| compound | symmetry | case | functional | E_form [eV] |
|---|---|---|---|---|
| EuTi2SnO6 | Amm2 | neutral vacant oxygen site, O-rich | ML-r2SCAN+U | 5.5 |
| In3Ga12W2N19 | Cmc2_1 | neutral vacant gallium site, Ga-rich | ML-r2SCAN meta-GGA | 6.3 |
| FeRu3 | Pm-3m | neutral vacant ruthenium site, Ru-rich | ML-r2SCAN meta-GGA | 2.0 |
| NaLi3TiS4 | P2 | neutral Li vacancy, Li-rich | ML-r2SCAN meta-GGA | 3.6 |
| Ac2NI3 | C2/m | neutral vacant nitrogen site, N-rich | ML-r2SCAN meta-GGA | 3.4 |
| As2Co2O7 | Fd-3m | neutral vacant cobalt site, Co-rich | ML-r2SCAN meta-GGA | 2.9 |
| Pt5CdAs | P4/mmm | neutral vacant cadmium site, Cd-rich | ML-r2SCAN meta-GGA | 2.4 |
| LaRh6Sc3Sb | P-6m2 | neutral Rh vacancy, Rh-rich | ML-r2SCAN meta-GGA | 1.2 |
| NaInO2 | P4_12_12 | neutral vacant sodium site, Na-rich | ML-r2SCAN+U | 4.6 |
| La3Te3O11 | Pn-3 | neutral vacant oxygen site, O-rich | ML-r2SCAN meta-GGA | 1.8 |
| CrY2N3 | P6_1 | neutral vacant nitrogen site, N-rich | ML-r2SCAN meta-GGA | 2.6 |
| PdRe2O8 | C2/m | neutral vacant oxygen site, O-rich | ML-r2SCAN meta-GGA | 3.4 |
| Sr2Te3O8 | C2/c | neutral vacant strontium site, Sr-rich | ML-r2SCAN+U | 10.0 |
| K4GdDy3S8 | Cmme | neutral vacant sulfur site, S-rich | ML-r2SCAN+rVV10 | 5.2 |
| SrPb2SeS2 | Immm | neutral vacant sulfur site, S-rich | ML-r2SCAN+rVV10 | 3.2 |
| pyrite-type ZnO2 | - | neutral vacant zinc site, Zn-rich | ML-r2SCAN meta-GGA | 4.5 |